Estimates for ideal, clean interfaces

1. B1 TbTe (100)/orthorhombic Nb3B4 (001) stack: surrogate r²SCAN+rVV10 W_sep 2 J m-2
2. L12 ScRh3 (110)/orthorhombic Bi2S3 (100) stack: surrogate r²SCAN+rVV10 (remark: this method failed a lab check: work of separation) W_sep 2.3 J m-2
3. Fm-3m ScSe(100) on I4/mmm Ba2SnO4(001): surrogate r²SCAN+rVV10 (remark: this method failed a lab check: work of separation) W_sep 0.7 J m-2
4. cubic MgPd (110)/tetragonal Sn (110) stack: surrogate r²SCAN+rVV10 W_sep 1.8 J m-2
5. B2 YbIn (110)/monoclinic ZnSiO3 (100) stack: surrogate r²SCAN+rVV10 (remark: this method failed a lab check: work of separation) W_sep 2.8 J m-2
6. P213 ZrOS(100) on Pnma SrHfO3(101): surrogate r²SCAN+rVV10 W_sep 2.3 J m-2
7. P4/nmm PrOI(001) on R-3m RbDyS2(0001): surrogate r²SCAN+rVV10 W_sep 0.1 J m-2
8. Im-3m Na(100) on P63/mmc InGaO3(11-20): surrogate r²SCAN+rVV10 (remark: this method failed a lab check: work of separation) W_sep 2.2 J m-2
9. tetragonal CrO2 (100)/tetragonal Zr2Si (101) stack: surrogate r²SCAN+rVV10 W_sep 3.5 J m-2
10. tetragonal Sn (100)/cubic SrHg (100) stack: surrogate r²SCAN+rVV10 W_sep 1.5 J m-2
11. Pnma Li3PO4(100) on Pnma TlF3(010): surrogate r²SCAN+rVV10 W_sep 0.8 J m-2
12. Sr (001)/HfGeO4 (112) (scheelite type) interface: surrogate r²SCAN+rVV10 (remark: this method failed a lab check: a work of adhesion's change between two substrates) W_sep 2.4 J m-2
13. I4/mmm Bi2O2Se(101) on Fm-3m K2O(111): surrogate r²SCAN+rVV10 W_sep 0.9 J m-2
14. monoclinic Pt3Si (11-1)/orthorhombic Sr2Sn (100) stack: surrogate r²SCAN+rVV10 (remark: this method failed a lab check: work of separation) W_sep 2.3 J m-2
15. CrSi2-type NbGe2 (10-11)/rhombohedral Ti2O3 (01-12) stack: surrogate r²SCAN+rVV10 W_sep 1.7 J m-2
16. P21/c Co2Al9(101) on P63/m Ba4Ta2O9(0001): surrogate r²SCAN+rVV10 (remark: this method failed a lab check: work of separation) W_sep 1.5 J m-2